ML estimates for materials that may not exist (not first-principles results).

formula & symmetry & method & result \\
\hline
BeGaAlSiN$_{4}$ & I$\bar{4}$ & ML-DFT-r2SCAN & predicted band gap volume deformation potential -1.38 eV \\
Mg3Al4ZnGe8As12Au12 & R3 & ML-DFT-r2SCAN & Im ε$_{inter}$ at ħω = 1.25 eV 15.4 \\
La$_{2}$Hf$_{3}$O$_{9}$ & P$\bar{3}$c1 & ML-DFT-r2SCAN & magnetization M 0.000 μ_B/atom \\
Li$_{2}$LaGa & F$\bar{4}$3m & ML-DFT-r2SCAN & bulk modulus 38 GPa \\